Predictions of a model fitted to DFT for materials that may not exist (not simulated directly).

Crystal, Symmetry, Functional, Remark, Result
P-3m1 Sb2Te(0001) on Amm2 BaTiO3(010), -, ML-r2SCAN+rVV10 with HSE06 band edges, this method failed a lab check, φ_Bn 0.79 eV
cubic scandium digermanate (Sc2Ge2O7), "Fd-3m, No. 227", ML-r2SCAN+rVV10, -, conduction-band effective mass 2.41 m0